Estimates from a network trained on simulations for known or invented materials

crystal; space group; system; functional; remark; result
trigonal CaZn2As2(0001)/hexagonal ZnO(10-10) heterojunction; -; -; ML-r²SCAN+rVV10 with HSE06 band edges; -; valence band offset (CaZn2As2 relative to ZnO) 2.3 eV
Pr3RhSe4 (010); Fmmm, #69; -; ML-r²SCAN+rVV10; 4f levels left out; ionization potential 4.3 eV
Sr3Al2O6; Cmc21; (010) surface; ML-r²SCAN; -; ionization potential 4.0 eV
In(101)/BaO-terminated BaTiO3(001) (cubic perovskite structure) stack; -; -; ML-r²SCAN+rVV10 with HSE06 band edges; -; barrier height ΦBn 0.8 eV
melt-quenched amorphous In2O3-WO3-SnO2-ZnO (25.8 mol% In2O3, 25.2 mol% SnO2 and 22.6 mol% ZnO, balance WO3); -; -; ML-r²SCAN; a learned potential made the glass; zero-frequency dielectric constant 16
melt-quenched amorphous Ga41Te36Ge15As8; -; -; ML-r²SCAN+rVV10; a learned potential made the glass; Young modulus 46 GPa
MgZn5O3S3; Pmm2; carriers: holes; ML-HSE06 with spin-orbit coupling where it matters, averaged at 300 K; -; average hole effective mass (HSE06) 1.0 mₑ
K3AcP3S2; P-1, #2; -; ML-r²SCAN+rVV10; -; κL (avg., isotopically pure, 300 K, r2SCAN-BTE) 1.4 W/mK
melt-quenched amorphous Y2O3-doped SiO2 (2.6 mol% Y2O3); -; -; an ML model of a learned potential; -; dens. 2.3 g/cc
Ru3Pt; Pm-3n, #223; -; ML-r²SCAN; -; predicted band-gap energy 0.0 eV
ZrGa2Ge4O13; P-3; -; ML-r²SCAN0; -; optical permittivity ε_opt 3.3
LaRuH6; P2/c, #13; -; ML-r²SCAN; -; heat of formation -0.4 eV atom⁻¹